A machine-learned model estimated all of the following values to approximate the stated functional; they are not calculations or measurements. Some random noise has been added.

This section concerns interstitial H at the boundary between Ge(110) and a film of Cu (remark: an idealized interface), whose interfacial dopant segregation energy in ML-predicted r2SCAN is about -1.1 eV.
With ML-predicted r2SCAN+rVV10, the relaxed work of separation (cost per unit area of detaching the film, with the impurity on the more favourable face) for a layer of Sb(0001) on a substrate of delafossite-type PdCoO2(01-12) with an amount of Ti equivalent to 1 ML sandwiched between them (remark: this method has passed no lab check, and failed one on pairs that react) is 0.53 J/m².
The predicted interface segregation energy for the F interstitial at the amorphous Y0.6B0.4O1.5/Si(001) interface (remark: an idealized interface; a learned potential made the glass), using ML-predicted r2SCAN, is -2.40 eV.
In the ML-predicted r2SCAN description of one Ni atom in an interstitial position at the Si(001) face beneath a layer of ScGe (remark: an idealized interface), the interfacial dopant segregation energy is about -1.4 eV.
For X2 oxyorthosilicate-type Y2SiO5(001) covered first with Zr at an areal density of 12.4 nm^-2 and then with Ni(001) (remark: this method failed a lab check: a work of adhesion's change between two substrates), ML-predicted r2SCAN+rVV10 gives the interfacial work of separation as 2.1 J/m².
In the ML-predicted r2SCAN description of the ErSb/SiGe(110) interface with Li at an interstitial site (remark: an idealized interface), the interface segregation energy (referenced to the dopant inside the semiconductor, negative if the best interface site attracts it) is -1.4 eV.
